Estimated by a model fitted to DFT

crystal & functional & remark & work of separation [J/m²] \\
\hline
Fm-3m Cs2SnCl6(111) on Pmn21 Cu2CdSiS4(010) & ML-predicted r2SCAN+rVV10 & - & 0.26 \\
interface between Zr(0001) and PbO(001) (litharge structure) & ML-predicted r2SCAN+rVV10 & this method failed a lab check: a work of adhesion's change between two substrates & 0.94 \\
Pm$\bar{3}$m MgAg(100)/I4$_{1}$/a CaZnF$_{4}$(101) junction & ML-predicted r2SCAN+rVV10 & this method failed a lab check: work of separation & 1.73 \\
P6$_{3}$/mmc Ti(10$\bar{1}$1)/P$\bar{3}$m1 BaMg$_{2}$As$_{2}$(0001) junction & ML-predicted r2SCAN+rVV10 & this method failed a lab check: work of separation & 1.83 \\
Pm$\bar{3}$m VRh$_{3}$(100)/I$\bar{4}$2d CaGeN$_{2}$(001) junction & ML-predicted r2SCAN+rVV10 & this method failed a lab check: work of separation & 3.34 \\
Fm$\bar{3}$m Pb(111)/Pnnm CaCl$_{2}$(010) junction & ML-predicted r2SCAN+rVV10 & this method failed a lab check: work of separation & 0.21 \\
Fm-3m PrH2(111) on Pm-3m YZn(111) & ML-predicted r2SCAN+rVV10 & - & 1.58 \\
Im$\bar{3}$m Na(110)/Pnma Sb$_{2}$Se$_{3}$(100) junction & ML-predicted r2SCAN+rVV10 & this method failed a lab check: work of separation & 0.9 \\
Fm$\bar{3}$m Ir$_{2}$P(110)/P4mm PbTiO$_{3}$(100) junction & ML-predicted r2SCAN+rVV10 & this method failed a lab check: work of separation & 1.21 \\
P6/mmm YCu5(10-10) on Pmmn Cu3Al(021) & ML-predicted r2SCAN+rVV10 & - & 2.93 \\
P63mc BeO(11-20) on Pn-3m Cu2O(110) & ML-predicted r2SCAN+rVV10 & - & 0.94 \\
P4/mmm CuAu(001)/Pm$\bar{3}$m KTaO$_{3}$(110) junction & ML-predicted r2SCAN+rVV10 & this method failed a lab check: work of separation & 1.19 \\
Pm$\bar{3}$m LaPd$_{3}$(110)/R$\bar{3}$m TlBiS$_{2}$(10$\bar{1}$4) junction & ML-predicted r2SCAN+rVV10 & this method failed a lab check: work of separation & 1.73 \\
Pmn21 Ag3PS4(100) on Pnma SnS(100) & ML-predicted r2SCAN+rVV10 & - & 0.39 \\
Fd$\bar{3}$m Ge(100)/R$\bar{3}$m Th$_{3}$N$_{4}$(0001) junction & ML-predicted r2SCAN+rVV10 & - & 1.26 \\
Im$\bar{3}$m Ta(100)/I4$_{1}$md NbP(001) junction & ML-predicted r2SCAN+rVV10 & - & 6.38 \\
Pnma ZrGe(001)/P4/n SrBr$_{2}$(100) junction & ML-predicted r2SCAN+rVV10 & this method failed a lab check: work of separation & 0.65 \\
Pm$\bar{3}$m LaZn(100)/Pnma PtGe(001) junction & ML-predicted r2SCAN+rVV10 & - & 2.82 \\
Pnnm Ti$_{2}$Se(010)/P2$_{1}$/m Pt$_{6}$Si$_{5}$(001) junction & ML-predicted r2SCAN+rVV10 & - & 3.33 \\
Pm$\bar{3}$m AuZn(110)/F$\bar{4}$3m BP(100) junction & ML-predicted r2SCAN+rVV10 & this method failed a lab check: work of separation & 2.07 \\
P6/mmm NbB2(10-11) on P42/mnm IrO2(100) & ML-predicted r2SCAN+rVV10 & - & 3.88 \\
Pnnm FeAs$_{2}$(001)/R$\bar{3}$ CaSnF$_{6}$(01$\bar{1}$2) junction & ML-predicted r2SCAN+rVV10 & - & 0.78 \\
Fm$\bar{3}$m VN(100)/P4/mmm TiAlN$_{2}$(001) [rock salt (100)] junction & ML-predicted r2SCAN+rVV10 & - & 3.84 \\
P6$_{3}$/mmc Cd(10$\bar{1}$0)/P$\bar{3}$m1 La$_{2}$O$_{2}$S(0001) junction & ML-predicted r2SCAN+rVV10 & this method failed a lab check: work of separation & 0.5 \\